Machine-learning estimates, not calculations

{"formula": "Ta2C (0001) deposited on CdSiAs2 (110)", "xc": "ML-estimated r2SCAN+rVV10", "remark": "this method failed a lab check: work of separation", "interfacial work of separation [J/m²]": 3}
{"formula": "MoSi2 (001) deposited on ZrRu (111)", "xc": "ML-estimated r2SCAN+rVV10", "interfacial work of separation [J/m²]": 4.83}
{"formula": "LaBi (100) deposited on BaHfN2 (001)", "xc": "ML-estimated r2SCAN+rVV10", "remark": "this method failed a lab check: work of separation", "interfacial work of separation [J/m²]": 0.62}
{"formula": "fcc Co (100) deposited on NaAlF4 (010)", "xc": "ML-estimated r2SCAN+rVV10", "remark": "this method failed a lab check: work of separation", "interfacial work of separation [J/m²]": 0.2}
{"formula": "Ti2AlN (0001) deposited on Ga2Se3 (010)", "xc": "ML-estimated r2SCAN+rVV10", "remark": "this method failed a lab check: work of separation", "interfacial work of separation [J/m²]": 2.77}
{"formula": "P4/nmm InBi(102) on P63/mmc Ru(0001)", "xc": "ML-estimated r2SCAN+rVV10", "interfacial work of separation [J/m²]": 2.43}
{"formula": "Mo3Si (100) deposited on FePt (001)", "xc": "ML-estimated r2SCAN+rVV10", "interfacial work of separation [J/m²]": 4.47}
{"formula": "GaAs (110) deposited on Ca3SnO (110)", "xc": "ML-estimated r2SCAN+rVV10", "interfacial work of separation [J/m²]": 0.97}
{"formula": "Os (0001) on a K-terminated KMgF3 (001) substrate", "xc": "ML-estimated r2SCAN+rVV10", "remark": "this method failed a lab check: a work of adhesion's change between two substrates", "interfacial work of separation [J/m²]": 0.35}
{"formula": "R-3 Pd20Te7(01-12) on Pnma Pt3Ge2(001)", "xc": "ML-estimated r2SCAN+rVV10", "interfacial work of separation [J/m²]": 2.24}
{"formula": "V5Si3 (101) deposited on Hf (10-10)", "xc": "ML-estimated r2SCAN+rVV10", "interfacial work of separation [J/m²]": 4.51}
{"formula": "WSi2 (001) deposited on AlB2 (10-11)", "xc": "ML-estimated r2SCAN+rVV10", "interfacial work of separation [J/m²]": 2.48}